# ML estimates for materials that may not exist (not first-principles results)

ML-r2SCAN run on Tl3Be/amorphous ZrO2 stack (remark: a learned potential made the glass) finished: ideal work of separation with unrelaxed surfaces = 1.01 J m⁻²
ML-r2SCAN run on largely disordered AlCd/amorphous ZrO2 stack (remark: a learned potential made the glass) finished: ideal work of separation with unrelaxed surfaces = 1.89 J m⁻²